# Approximate values from a learned model for real and hypothetical materials (not calculations)

With ML-r2SCAN and r2SCAN+rVV10, we obtain for Sr6HfO8 (space group Fm-3m) a static relative permittivity of 13.0.
Calculations on monoclinic K2Si2S5 (space group No. 15) with ML-r2SCAN+rVV10 yield an E_form of -1.17 eV per atom.
Calculations on amorphous Ti0.51Al0.37Si0.12O1.815 with ML-DFT (r2SCAN) (remark: a learned potential made the glass) yield a per-atom formation energy of -3.00 eV per atom.
Calculations on ZrNCl monolayer supported on NiSi2(110) with ML-r2SCAN+rVV10 with HSE06 band edges (remark: this method failed a lab check) yield a Schottky barrier Φ_n of 0.27 eV.
Calculations on triclinic ScCSe3 (space group No. 1) with ML-hybrid DFT (HSE06) yield a static relative permittivity of 10.1.
Calculations on orthorhombic FeScSe3 (space group No. 36) with ML-r2SCAN and r2SCAN+rVV10 yield a static relative permittivity of 16.5.
With ML-DFT (r2SCAN), we obtain for YGa2 on InP(110) a γ_int of 0.06 J m-2.
With ML-r2SCAN+rVV10, we obtain for monoclinic Ag2CoV2Ba2Te9 (space group No. 10) an estimated band gap E_g of 0.00 eV.
Calculations on monoclinic K3NpO4(OH)2·2H2O (space group No. 14) (T/K = 300) with ML-DFT (r2SCAN) yield an isotopically pure lattice thermal conductivity of 1.05 W/(m·K).
With ML-DFT (r2SCAN), we obtain for rhombohedral Mn5Cu2NdO12 (space group No. 166) (remark: 4f levels left out) an estimated band gap E_g of 0.00 eV.
With ML-r2SCAN+U, we obtain for neodymium iron garnet (Fe5Nd3O12) a G-modulus of 73 GPa.
With ML-HSE06 with spin–orbit coupling, we obtain for the AlAs0.0625Sb0.9375/AlAs0.125Sb0.875 heterojunction on a (001) In0.375Ga0.625As substrate (remark: this method failed a lab check) a valence band offset E_v(AlAs0.0625Sb0.9375) − E_v(AlAs0.125Sb0.875) of 0.05 eV.
Calculations on Ni(001)/Sc2Si2O7(111) (thortveitite type) with ML-r2SCAN+rVV10 with HSE06 band edges yield a Schottky barrier Φ_n of 2.20 eV.
Calculations on F vacancy in NaC6F5 (space group Cmcm) with ML-DD-RSH-CAM (remark: further charges may be stable) yield a (0/-1) CTL above the VBM of 5.08 eV.
Calculations on InSe monolayer supported on ZrC(100) with ML-r2SCAN+rVV10 yield an unrelaxed separation energy per unit area of 0.48 J m-2.
Calculations on the (201) surface plane of tetragonal AlRu3 (space group No. 123) with ML-DFT (r2SCAN) yield a meta-GGA (r2SCAN) adsorption energy for *H of -0.75 eV.
With ML-RPBE, we obtain for the (0001) surface plane of trigonal Al15Si12Ni5Sb8 (space group No. 156) a RPBE adsorption energy of O of -0.21 eV.
With ML-r2SCAN+rVV10, we obtain for amorphous Si53Al19Mg18Ca10 oxynitride with 50% N (remark: a learned potential made the glass) an elastic modulus (E) of 152 GPa.
With ML-hybrid DFT (HSE06), we obtain for Te on As's site in FeSi4As4 (space group P1) (remark: further charges may be stable) a (+1/0) CTL above the VBM of 1.69 eV.
With ML-DFT (r2SCAN), we obtain for triclinic Co6As4O15 (space group No. 2) a K_0 of 100 GPa.
With ML-DFT (r2SCAN), we obtain for a neutral O vacancy defect in monoclinic BiClO2 (space group No. 11) (under oxygen-rich conditions) a formation energy E_f of 1.87 eV.
Calculations on the (001) surface of Ga10In3Cu3 (space group Cm) with ML-DFT (r2SCAN) yield a specific surface energy of 0.56 J m-2.
Calculations on the (001) surface of Cs5Nb12O32 (space group C2/m) with ML-r2SCAN+rVV10 yield a specific surface energy of 0.22 J m-2.
Calculations on the (021) surface plane of triclinic ZnV2Si3 (space group No. 2) with an ML model of the study of adsorption in HSE06+D4 (starting from r2SCAN's structures) yield a ΔE_ads(CO) at the HSE06-D4 level of -1.81 eV.